compound & symmetry & method & unscreened plasma energy of free electrons [eV] \\
\hline
Mg5AsSb & P4/mmm & ML-DFT (r2SCAN) & 4.65 \\
O4MgAgAl2 & R-3m & ML-DFT (r2SCAN) & 3.49 \\
Sr2PdCu4Sb3 & P-4m2 & ML-DFT (r2SCAN) & 3.56 \\
HfCuZn3 & P2_1/m & ML-DFT (r2SCAN) & 4.09 \\
Pd8Ge2Te & C2/m & ML-DFT (r2SCAN) & 4.37 \\
Li3Pd3Se8 & R-3m & ML-DFT (r2SCAN) & 2.23 \\
Sr3TiSb5 & P6_3/mcm & ML-r²SCAN+rVV10 & 3.01 \\
SrMgPt2In & I-4m2 & ML-DFT (r2SCAN) & 5.27 \\